Estimated by a model fitted to DFT

4H-silicon carbide, cobalt incorporated on the carbon sublattice complexed with scandium incorporated on the silicon sublattice; ML-estimated DFT-HSE06; binding energy ((Co<sub>C</sub>-Sc<sub>Si</sub>)<sup>-</sup> formed from Co<sub>C</sub><sup>0</sup> + Sc<sub>Si</sub><sup>-</sup>, energy released on pairing): 0.53 eV
wurtzite gallium(III) nitride, beryllium incorporated on the gallium sublattice complexed with titanium incorporated on the gallium sublattice; surrogate DFT-HSE06; binding energy (neutral pair from neutral constituents, energy released on pairing): 3.04 eV
HfO2 (space group Pca21), Al on Hf's site next to a vacancy of Hf; estimated DFT-HSE06 (remark: shallow levels aren't counted); ε(2-/3-) − E<sub>v</sub>: 1.96 eV
alpha-quartz silicon dioxide, germanium incorporated on the silicon sublattice complexed with selenium incorporated on the oxygen sublattice; surrogate DFT-HSE06 (remark: shallow levels aren't counted); acceptor ionization energy (0/-): 6.79 eV
monoclinic gallium(III) oxide, molybdenum incorporated on the gallium sublattice complexed with an interstitial lithium atom; ML-estimated DFT-HSE06 (remark: shallow levels aren't counted); ε(4+/3+) − E<sub>v</sub>: 1.05 eV
θ-aluminum oxide, tantalum hopping between interstitial positions, +3 charge state; ML-DFT-HSE06; migration barrier: 1.74 eV
diamond-cubic silicon, cobalt hopping between interstitial positions, -1 charge state; ML-DFT-r2SCAN; migration barrier: 0.31 eV
zinc-blende ZnS (space group #216), arsenic incorporated on the zinc sublattice complexed with nickel incorporated on the zinc sublattice; ML-estimated DFT-HSE06; binding energy ((As<sub>Zn</sub>-Ni<sub>Zn</sub>)<sup>-</sup> formed from As<sub>Zn</sub><sup>-</sup> + Ni<sub>Zn</sub><sup>0</sup>, energy released on pairing): 0.37 eV